compound; method; remark; electron barrier [eV]
Mg2Y on 4H-SiC(000-1); ML-r²SCAN with HSE06 band edges; this method failed a lab check; 1.68
EuSi2 on Si(111); ML-r²SCAN with HSE06 band edges; this method failed a lab check; 0.54